Surrogate-model predictions

estimated HSE06 run on 4H-SiC, Cu substituting for C and an extra Fe atom between lattice sites side by side (remark: shallow levels aren't counted) finished: thermodynamic charge transition level (+1/0) from the valence band = 1.05 eV